Surrogate-model predictions

Within estimated r²SCAN+rVV10, P21/m Nb2Se3(10-1) on R-3m HgIn(01-12) is found to have an interfacial work of separation of 0.64 J/m2. cubic PrMg(100) deposited on trigonal CaMg<sub>2</sub>Bi<sub>2</sub>(0001) was studied in estimated r²SCAN+rVV10 (remark: this method failed a lab check: work of separation), where its interfacial work of separation equals 1.32 J/m2. Within estimated r²SCAN+rVV10, orthorhombic PtGe<sub>2</sub>(110) deposited on hexagonal Ti<sub>5</sub>Si<sub>3</sub>(10-10) is found to have an interfacial work of separation of 3.26 J/m2. Within estimated r²SCAN+rVV10, cubic CoAl(110) deposited on cubic KI(110) (remark: this method failed a lab check: work of separation) is found to have an interfacial work of separation of 0.42 J/m2. W(110) [Im-3m] deposited on orthorhombic Bi<sub>2</sub>Al<sub>4</sub>O<sub>9</sub>(100) was studied in estimated r²SCAN+rVV10 (remark: this method failed a lab check: work of separation), where its interfacial work of separation equals 0.47 J/m2. tetragonal NbPd<sub>3</sub>(112) deposited on rhombohedral MoS<sub>2</sub>(0001) was studied in estimated r²SCAN+rVV10 (remark: this method failed a lab check: work of separation), where its interfacial work of separation equals 1.24 J/m2. cubic Fe<sub>4</sub>N(110) deposited on rhombohedral CsGeI<sub>3</sub>(11-20) was studied in estimated r²SCAN+rVV10 (remark: this method failed a lab check: work of separation), where its interfacial work of separation equals 1.02 J/m2. cubic KMgF<sub>3</sub>(100) deposited on tetragonal ZnGa<sub>2</sub>Te<sub>4</sub>(100) was studied in estimated r²SCAN+rVV10, where its interfacial work of separation equals 0.18 J/m2. Within estimated r²SCAN+rVV10, P-3m1 Co2AlSi2(0001) on P63/mcm Sc5Si3(0001) is found to have an interfacial work of separation of 2.99 J/m2. Within estimated r²SCAN+rVV10, hexagonal Zr<sub>5</sub>Si<sub>3</sub>(10-10) deposited on cubic ScAuSn(110) (remark: this method failed a lab check: work of separation) is found to have an interfacial work of separation of 3.1 J/m2. Within estimated r²SCAN+rVV10, Fd-3m LiGa(110) on Fd-3m LaNi2(111) is found to have an interfacial work of separation of 1.96 J/m2. Within estimated r²SCAN+rVV10, tetragonal CrO<sub>2</sub>(110) deposited on hexagonal Ru(10-11) is found to have an interfacial work of separation of 2.36 J/m2. rhombohedral AlF<sub>3</sub>(01-12) deposited on tetragonal ZrGeO<sub>4</sub>(001) was studied in estimated r²SCAN+rVV10, where its interfacial work of separation equals 1.41 J/m2. tetragonal CrO<sub>2</sub>(100) deposited on orthorhombic Ni<sub>3</sub>B(010) was studied in estimated r²SCAN+rVV10, where its interfacial work of separation equals 2.51 J/m2. Within estimated r²SCAN+rVV10, Pmmn Cu3Ge(100) on R-3m NaInSe2(11-20) (remark: this method failed a lab check: work of separation) is found to have an interfacial work of separation of 0.92 J/m2. Within estimated r²SCAN+rVV10, cubic Ag(100) deposited on cubic Rh(110) is found to have an interfacial work of separation of 2.97 J/m2.